Machine-learning estimates, not calculations

We ran ML-estimated r2SCAN+rVV10 on I4/mcm W2B(211) on Pm-3m ScPt3(100) and found that its work of separation is 4.82 J/m².
When CuZn(110) on CaO(001) (rock salt structure) is calculated with ML-estimated r2SCAN+rVV10 (remark: this method failed a lab check: a work of adhesion's change between two substrates), the work of separation is 0.87 J/m².
We ran ML-estimated r2SCAN+rVV10 on rhombohedral Ti8C5 (01-12) covered by orthorhombic FeAl3Si2 (001) and found that its work of separation is 3.57 J/m².
We ran ML-estimated r2SCAN+rVV10 on P63/mcm Ti5Si3(10-10) on Fd-3m YRh2(110) and found that its work of separation is 5.06 J/m².
We ran ML-estimated r2SCAN+rVV10 on cubic TmAu (110) covered by cubic HoTl (110) and found that its work of separation is 1.94 J/m².
We ran ML-estimated r2SCAN+rVV10 on the Zn (0001)/C40-type TaSi2 (11−21) interface (remark: this method has passed no lab check, and failed one on pairs that react) and found that its work of separation is 2.16 J/m².
When P63/m LaBr3(11-20) on P42/mnm MgSb2O6(001) is calculated with ML-estimated r2SCAN+rVV10, the work of separation is 0.29 J/m².
When rhombohedral BaTiO3 (11-20) covered by orthorhombic PdSe2 (001) is calculated with ML-estimated r2SCAN+rVV10, the work of separation is 0.44 J/m².
When cubic ZnSe (100) covered by cubic KZnF3 (100) is calculated with ML-estimated r2SCAN+rVV10, the work of separation is 0.77 J/m².
When orthorhombic Cu2CdGeS4 (010) covered by cubic Au (110) is calculated with ML-estimated r2SCAN+rVV10 (remark: this method failed a lab check: work of separation), the work of separation is 0.95 J/m².
We ran ML-estimated r2SCAN+rVV10 on rhombohedral Ba2BiSbO6 (01-12) covered by cubic Ti3AlN (100) (remark: this method failed a lab check: work of separation) and found that its work of separation is 1.32 J/m².
When R-3m Bi(01-12) on Fm-3m TbN(100) is calculated with ML-estimated r2SCAN+rVV10 (remark: this method failed a lab check: work of separation), the work of separation is 0.67 J/m².
When F-43m AlSb(110) on Fm-3m K2O(110) is calculated with ML-estimated r2SCAN+rVV10, the work of separation is 1.71 J/m².
When Pa-3 RuTe2(100) on Cmce Ba2PdF6(100) is calculated with ML-estimated r2SCAN+rVV10, the work of separation is 0.81 J/m².
We ran ML-estimated r2SCAN+rVV10 on I4/mcm W5Si3(110) on I4/mmm HfH2(101) and found that its work of separation is 3.3 J/m².
When tetragonal TiH2 (101) covered by cubic Cu (100) is calculated with ML-estimated r2SCAN+rVV10, the work of separation is 2.52 J/m².